Machine-learning estimates, not calculations

| Compound | Space group | System | Theory | Result |
|---|---|---|---|---|
| SiC | P63mc | Ta migration by the interstitial mechanism, 4H, charge +2 | surrogate r2SCAN | energy barrier for diffusion (excluding formation) 2.17 eV |
| HfO2 | Pca21 | Cd interstitial in charge state 0, polar orthorhombic | estimated r2SCAN | hopping barrier for long-range diffusion 1.42 eV |
| CaF2 | - | Ba_i^+2, fluorite-type | ML-predicted r2SCAN | migration barrier 2.67 eV |
| Al2O3 | R-3c | migration of interstitial niobium, corundum, charge +3 | ML-predicted r2SCAN | long-range migration barrier 3.45 eV |